Machine-learning estimates, not calculations

compound	symmetry	case	method	remark	result
diamond cubic Si	Fd-3m	interstitial Li next to interstitial vanadium (V, which isn't a vacancy)	surrogate DFT-HSE06	shallow levels aren't counted	charge-state transition level (0/+) under the CBM 0.25 eV
quartz (SiO₂)	P3₂21, trigonal	complex of a Si vacancy and a N-for-O substitution (V_Si–N_O)	estimated DFT-HSE06	shallow levels aren't counted	charge-state transition level (3-/-) under the CBM 2.39 eV